{"compound": "K18.6Al15.8Si10.9O54.8 glass", "method": "ML-r2SCAN meta-GGA", "remark": "a learned potential made the glass", "static dielectric constant": 6.70}
{"compound": "BaSr2Ga6O12", "space_group": "Cmcm", "method": "ML-HSE06 hybrid DFT", "electronic permittivity": 3.12}
{"compound": "InP0.3125As0.6875/In0.625Al0.375As0.4375P0.5625 heterojunction grown on GaSb(001)", "method": "ML-HSE06 with spin–orbit coupling", "remark": "this method failed a lab check", "electron barrier from the first layer into the second [eV]": 0.56}
{"compound": "SrTiO3/AgTaO3 heterojunction grown on CaTiO3(001)", "method": "an ML model of a dielectric-dependent hybrid with spin–orbit coupling", "remark": "this method failed a lab check", "hole barrier from the first layer into the second [eV]": -0.61}
{"compound": "amorphous Si57Ti17Al13Zr13 oxide", "method": "ML-r2SCAN meta-GGA", "remark": "a learned potential made the glass", "static dielectric constant": 7.06}
{"compound": "ScAl3(111) [Pm-3m]/PrOBr(001) [P4/nmm]", "method": "ML-r2SCAN+rVV10 with HSE06 band edges", "remark": "this method failed a lab check; 4f levels left out", "electron barrier [eV]": 1.65}
{"compound": "K2Mg3Se4", "space_group": "Fddd, no. 70", "method": "ML-r2SCAN meta-GGA", "electron effective mass [m_e]": 0.260}
{"compound": "(01-15)-oriented K4Dy3BiS8 surface", "space_group": "R-3m, no. 166", "method": "ML-r2SCAN meta-GGA", "surface energy [J/m2]": 0.48}
{"compound": "Hf(0001) contact to 1L arsenene", "method": "ML-r2SCAN+rVV10", "unrelaxed work of separation [J/m²]": 3.54}
{"compound": "film of VNi2 on BP(001)", "method": "ML-r2SCAN with HSE06 band edges", "remark": "this method failed a lab check", "electron barrier [eV]": 1.22}
{"compound": "(010)-oriented Zn3TeS2 surface", "space_group": "Fdd2, no. 43", "system": "from the bulk band edges", "method": "ML-r2SCAN+rVV10", "ionization potential [eV]": 5.83}
{"compound": "Ti2Ag3Hg6", "space_group": "C2/c, no. 15", "method": "ML-PBEsol with spin–orbit coupling", "resistivity at 300 K [μΩ cm]": 69}
{"compound": "Zr4Ga5Co3Ir", "space_group": "F-43m", "system": "(111) surface", "method": "ML-r2SCAN meta-GGA", "surface energy [J/m2]": 1.87}
{"compound": "GeSeS glass (atomic ratio Ge:Se:S = 18:59:23)", "method": "ML-r2SCAN+rVV10", "remark": "a learned potential made the glass", "density [g/cm³]": 3.69}
{"compound": "BaZnGaF7", "space_group": "P21/c, no. 14", "method": "ML-r2SCAN meta-GGA", "electron effective mass [m_e]": 0.54}
{"compound": "(001)-oriented Cu4Zn3Si surface", "space_group": "I4/mmm, no. 139", "method": "ML-r2SCAN meta-GGA", "surface energy [J/m2]": 1.23}
{"compound": "LiBeAl3As4", "space_group": "I222", "method": "ML-r2SCAN meta-GGA", "shear modulus [GPa]": 44.9}
{"compound": "AgSc2O2(PO4)", "space_group": "P21/c, no. 14", "method": "ML-r2SCAN+rVV10", "estimated band gap [eV]": 3.08}
{"compound": "Ta6W5Ir", "space_group": "C2/m, no. 12", "method": "ML-r2SCAN meta-GGA", "shear modulus [GPa]": 114}
{"compound": "LaTaCuSi", "space_group": "P-31m, no. 162", "method": "ML-r2SCAN meta-GGA", "estimated band gap [eV]": 0.00}
{"compound": "Zn21Co3Bi16Sb16", "space_group": "R-3m, no. 166", "method": "ML-r2SCAN+D4", "formation energy [eV/atom]": 0.00}
{"compound": "Be5CoO6", "space_group": "C2/m, no. 12", "method": "ML-r2SCAN+U", "remark": "without LO-TO splitting", "highest zone-center phonon [cm-1]": 886}
{"compound": "strontium manganite", "space_group": "R-3m, no. 166", "method": "ML-r2SCAN+U", "mean linear thermal expansion at 300 K [ppm/K]": 10.8}
{"compound": "(0001)-oriented AgSb6Te2Pt4 surface", "space_group": "P63mc, no. 186", "method": "ML-r2SCAN+rVV10", "surface energy [J/m2]": 0.57}
{"compound": "Mg9CuPd3Rh4", "space_group": "I4/mmm, no. 139", "method": "ML-r2SCAN meta-GGA", "plasma frequency [eV]": 5.10}
{"compound": "(001)-oriented LuLiSb2 surface", "space_group": "P4/nmm, no. 129", "method": "ML-r2SCAN meta-GGA", "surface energy [J/m2]": 0.66}
{"compound": "HfMo/Al2O3 gate stack, interfacial oxygen 7 nm⁻²", "method": "ML-r2SCAN meta-GGA", "remark": "a learned potential made the glass", "unrelaxed work of separation [J/m²]": 2.94}
{"compound": "CdSe(10-10) [P63mc] with a BeO(0001)A [P63mc] overlayer", "method": "ML-r2SCAN+rVV10 with HSE06 band edges", "valence offset (film less substrate) [eV]": -2.94}
{"compound": "Tl2IBr5", "space_group": "P1, no. 1", "method": "ML-r2SCAN+U+rVV10", "electron effective mass [m_e]": 0.91}
{"compound": "Cu(111) [Fm-3m]/Ge(100) [Fd-3m] junction, coincidence cell 3", "method": "ML-r2SCAN+rVV10", "remark": "this method failed a lab check", "work of separation [J/m²]": 2.20}
{"compound": "LaBiTc2O10", "space_group": "Pc, no. 7", "method": "ML-r2SCAN meta-GGA", "formation energy [eV/atom]": -1.91}
{"compound": "bilayer IrTeSe4", "method": "ML-r2SCAN+rVV10", "remark": "this method failed a lab check", "work of separation [J/m²]": 0.448}